These calculated values have been blurred a little, so none is exact

- alpha-Al2O3, vacancy–chlorine defect pair (VAl–ClO): approximate HSE06 hybrid DFT (remark: Cl_O–v_Al can rearrange into a lower defect) double acceptor level (−/2−) above E_v 2.8 eV
- HfZrO4 (space group Pc), Al on Zr's site next to Y on Zr's site, an ordered alloy: approximate HSE06 hybrid DFT transition level (0/2−) above E_v 1.59 eV
- monoclinic ZrO2 (space group P21/c), C on O's site next to La on Zr's site: approximate HSE06 hybrid DFT transition level (3+/0) above E_v 3.47 eV
- alpha-quartz GeO2, phosphorus–hafnium defect pair (PGe–HfGe): approximate HSE06 hybrid DFT (remark: the host may rearrange around Hf_Ge–P_Ge(-1)) transition level (+/−) above E_v 4.49 eV
- 4H-SiC, phosphorus–chlorine defect pair (PC–ClC): approximate HSE06 hybrid DFT double donor level (2+/+) above E_v 2.12 eV
- diamond cubic Si (space group Fd-3m), vacancy of Si next to a vacancy of Si: approximate HSE06 hybrid DFT double acceptor level (−/2−) above E_v 0.87 eV
- h-BN (space group P63/mmc), nitrogen on the boron site (NB): approximate HSE06 hybrid DFT donor level (+/0) above E_v 1.77 eV
- β-Ga2O3 (space group C2/m), nitrogen–aluminum defect pair (NO–AlGa): approximate HSE06 hybrid DFT (remark: Al_Ga–N_O(+4) has rearranged away from the named sites; Al_Ga–N_O(+3) has rearranged away from the named sites; the host may rearrange around Al_Ga–N_O(+4)) transition level (4+/3+) above E_v 0.83 eV
- o-HfO2 (space group Pca21), tantalum–strontium defect pair (TaHf–SrHf): approximate HSE06 hybrid DFT (remark: some electrons of Sr_Hf–Ta_Hf(-6) may be the host's own; Sr_Hf–Ta_Hf(-6) may not be converged; Sr_Hf–Ta_Hf(-7) may not be converged; some electrons of Sr_Hf–Ta_Hf(-7) may be the host's own) transition level (6−/7−) above E_v 5.81 eV
- alpha-quartz SiO2 (space group P3221), Ga on Si's site next to S on O's site: approximate HSE06 hybrid DFT double donor level (2+/+) above E_v 1.54 eV
- β-Si3N4 (space group P63/m), C on Si's site next to P on Si's site: approximate HSE06 hybrid DFT acceptor level (0/−) above E_v 3.66 eV
- wurtzite GaN, nitrogen–gallium divacancy (VN–VGa): approximate HSE06 hybrid DFT (remark: a lower state of v_Ga–v_N(+2) may be missing) double donor level (2+/+) above E_v 0.8 eV